Surrogate-model predictions for real and hypothetical materials

CdF18Ni2Zr3 in P3_2 was studied in ML-DFT (r2SCAN), where its E_f equals -3.38 eV per atom.
Within ML-DFT (r2SCAN), In2Na9Sn in P4/mmm is found to have an E_f of -0.14 eV per atom.
WRh4Sn in F-43m was studied in ML-DFT (r2SCAN), where its E_f equals -0.10 eV per atom.
YZnGa5 in P4/mmm was studied in ML-DFT (r2SCAN), where its E_f equals -0.27 eV per atom.